1. Ca<sub>2</sub>GaRuO<sub>6</sub> [#2]: ML-r2SCAN+U enthalpy of formation -2.3 eV/atom
2. ZnAl<sub>2</sub>Se<sub>4</sub> [#63], aluminum on the selenium site, defect formation energy minimized over growth conditions: ML-r2SCAN with HSE06 band edges (remark: further charges may be stable) defect formation energy at mid-gap 2.9 eV
3. Ca<sub>5</sub>Pt<sub>4</sub>Ti(100) surface [#123]: ML-r²SCAN WF 3.0 eV
4. RaBrCl [Pnma], (101) surface: ML-r2SCAN+rVV10 ionization potential 6.9 eV